formula & functional & valence offset (film less substrate) [eV] \\
\hline
P63mc CdS(10-10) on R-3m NiCl2(0001) & ML-r²SCAN+rVV10 with HSE06 band edges & 1.63 \\
monoclinic TaON(100) with a cubic CdTe(100) overlayer & ML-r²SCAN+rVV10 with HSE06 band edges & 2.38 \\
R-3c AlF3(0001) on Pmn21 Cu3TeS4(110) & ML-r²SCAN+rVV10 with HSE06 band edges & -6.29 \\
P63mc CuI(11-20) on R-3m CdCN2(01-12) & ML-r²SCAN+rVV10 with HSE06 band edges & 0.99 \\
rhombohedral Ga$_2$O$_3$(0001) with a tetragonal TeO$_2$(110) overlayer & ML-r²SCAN+rVV10 with HSE06 band edges & 0.53 \\
P-3m1 ThCu2P2(0001) on P21/m PbTi3O7(101) & ML-r²SCAN+rVV10 with HSE06 band edges & 2.47 \\
orthorhombic CaSc$_2$O$_4$(100) with a rhombohedral Al$_2$O$_3$(01$\bar{1}$2) overlayer & ML-r²SCAN+rVV10 with HSE06 band edges & -0.93 \\
I-42d AgAlSe2(101) on P-4m2 AlInAs2(100) [zincblende (110)] & ML-r²SCAN+rVV10 with HSE06 band edges & -0.72 \\